Surrogate-model predictions

{"compound": "beta-Si3N4", "space_group": "P63/m", "system": "As on Si's site next to Nb on Si's site", "method": "estimated HSE06", "binding energy Eb (Fermi energy at the conduction band edge, positive if bound) [eV]": -0.15}
{"compound": "TiSi2", "space_group": "Fddd", "system": "N migration by the vacancy mechanism, C54, on Ti's site, paired with a vacancy of Ti", "method": "ML-r²SCAN", "migration barrier [eV]": 3.74}
{"compound": "HfO2", "space_group": "#14", "system": "nitrogen hopping between interstitial positions, monoclinic, q = -1", "method": "ML-HSE06", "migration barrier [eV]": 2.04}
{"compound": "MgO", "space_group": "#225", "system": "nitrogen hopping between interstitial positions, rock-salt, q = 0", "method": "surrogate r²SCAN", "migration barrier [eV]": 1.58}
{"compound": "c-Si", "system": "Cr_{i}-Cr_{i} pair", "method": "surrogate HSE06", "remark": "shallow levels aren't counted", "E(+/0) - E_VBM [eV]": 0.99}
{"compound": "sapphire (Al2O3)", "system": "gallium substitutional on aluminum adjacent to a vanadium interstitial", "method": "surrogate HSE06", "remark": "shallow levels aren't counted", "E(0/−) - E_VBM [eV]": 6.66}
{"compound": "monoclinic ZrO2", "space_group": "#14", "system": "Ca_{Zr}-Cd_{Zr} pair", "method": "ML-predicted HSE06", "remark": "shallow levels aren't counted", "E(2−/4−) - E_VBM [eV]": 2.02}
{"compound": "HfZrO4", "space_group": "Pc", "system": "W on Hf's site next to interstitial Li, an ordered alloy", "method": "ML-estimated HSE06", "binding energy Eb (W_{Hf}^• + Li_{i}^• → (W_{Hf}–Li_{i})^••, positive if bound) [eV]": 0.08}